Estimated by a model fitted to DFT

alpha-quartz SiO₂ [P3₂21], complex formed by a Hf-on-Si substitution and a Ca-on-Si substitution | surrogate HSE06 hybrid DFT | pairing energy for Ca_Si′ + Hf_Si× → (Ca_Si–Hf_Si)′ (energy cost of separating the pair) 0.51 eV
wurtzite AlN [P6₃mc], complex formed by a Sr-on-Al substitution and a Mn-on-Al substitution | ML-HSE06 hybrid DFT (remark: shallow levels aren't counted) | acceptor level (1-/0) above Ev 1.85 eV
bixbyite In₂O₃ [Ia3̄], complex formed by a Mg-on-In substitution and a Be-on-In substitution | estimated HSE06 hybrid DFT | pairing energy for Fermi level at the host's own trapped hole's level (energy cost of separating the pair) 0.83 eV
θ-Al2O3 [C2/m], interstitial H next to interstitial Li | estimated HSE06 hybrid DFT (remark: shallow levels aren't counted) | transition level (0/2+) above Ev 3.65 eV
β-Ga₂O₃ [C2/m], complex formed by Co in an interstitial position and a Mo-on-Ga substitution | estimated HSE06 hybrid DFT | pairing energy for Mo_Ga• + Coᵢ• → (Mo_Ga–Coᵢ)•• (energy cost of separating the pair) -0.34 eV
ordered Hf₀.₅Zr₀.₅O₂ [Pc], complex formed by a Zn-on-Zr substitution and a Mn-on-Hf substitution, ordered alloy phase | ML-predicted HSE06 hybrid DFT (remark: shallow levels aren't counted) | transition level (5-/4-) above Ev 5.1 eV
TiO₂ [P4₂/mnm], Te diffusing interstitially, rutile, q=+6 | ML-estimated HSE06 hybrid DFT | migration barrier 1.89 eV
2H-MoS2 [P63/mmc], Br on S's site next to interstitial vanadium (V, which isn't a vacancy) | surrogate HSE06 hybrid DFT (remark: shallow levels aren't counted) | triple donor level (2+/3+) above Ev 0.38 eV
ZnTe [F-43m], C migration by the interstitial mechanism, zinc-blende, charge -2 | surrogate r2SCAN meta-GGA | migration barrier 0.81 eV
monoclinic HfO₂, complex formed by a Mn-on-Hf substitution and an I-on-O substitution | ML-predicted HSE06 hybrid DFT (remark: shallow levels aren't counted) | donor level (0/1+) above Ev 1.55 eV
GeO₂ [P3₁21], vanadium diffusing interstitially, α-quartz, q=0 | surrogate HSE06 hybrid DFT | migration barrier 0.67 eV
3C-SiC [F-43m], B on C's site next to In on Si's site | ML-estimated HSE06 hybrid DFT | pairing energy for Fermi level at the valence band maximum (energy cost of separating the pair) 1.39 eV
diamond-cubic Ge [Fd3̄m], complex formed by K in an interstitial position and Zn on a lattice site | ML-predicted HSE06 hybrid DFT | pairing energy for neutral pair from neutral constituents (energy cost of separating the pair) 1.46 eV
BN [F4̄3m], complex formed by a missing N atom and a Na-on-B substitution | surrogate HSE06 hybrid DFT (remark: shallow levels aren't counted) | double acceptor level (2-/1-) below Ec 0.11 eV
C [Fd-3m], Y on C's site next to interstitial O | ML-HSE06 hybrid DFT (remark: shallow levels aren't counted) | acceptor level (1-/0) above Ev 3.12 eV
B4 ZnO, complex formed by Ni in an interstitial position and an Y-on-Zn substitution | surrogate HSE06 hybrid DFT | pairing energy for Y_Zn• + Niᵢ• → (Y_Zn–Niᵢ)•• (energy cost of separating the pair) -0.49 eV
hexagonal La2O3 [P-3m1], Sn on La's site next to Sr on La's site | ML-estimated HSE06 hybrid DFT (remark: shallow levels aren't counted) | transition level (4-/2-) below Ec 0.33 eV
wurtzite GaN [P63mc], Fe on Ga's site next to Y on Ga's site | estimated HSE06 hybrid DFT | pairing energy for Fe_Ga× + Y_Ga× + h⁺ → (Fe_Ga–Y_Ga)• (energy cost of separating the pair) 0.13 eV
zinc-blende GaAs, complex formed by a Zn-on-Ga substitution and an I-on-As substitution | surrogate HSE06 hybrid DFT | pairing energy for I_As•• + Zn_Ga′ → (I_As–Zn_Ga)• (energy cost of separating the pair) 0.87 eV
cubic Sc₂O₃ [Ia3̄], complex formed by C in an interstitial position and a Ba-on-Sc substitution | estimated HSE06 hybrid DFT (remark: shallow levels aren't counted) | triple acceptor level (3-/2-) above Ev 4.39 eV
GaSb [F-43m], Pt migration by the interstitial mechanism, zinc-blende, charge +2 | ML-r2SCAN meta-GGA | migration barrier 0.69 eV
tetragonal rutile SnO₂, complex formed by a missing O atom and a B-on-Sn substitution | ML-HSE06 hybrid DFT | pairing energy for Fermi level at the conduction band minimum (energy cost of separating the pair) 1.4 eV
InGaZnO₄ [P2/m], complex formed by a Na-on-In substitution and a Be-on-Zn substitution, ordered alloy phase | surrogate HSE06 hybrid DFT | pairing energy for Be_Zn× + Na_In′ → (Be_Zn–Na_In)′ (energy cost of separating the pair) 0.35 eV
zircon (ZrSiO₄), complex formed by a Te-on-O substitution and a N-on-O substitution | ML-predicted HSE06 hybrid DFT | pairing energy for N_O••• + Te_O•• → (N_O–Te_O)••••• (energy cost of separating the pair) 1.07 eV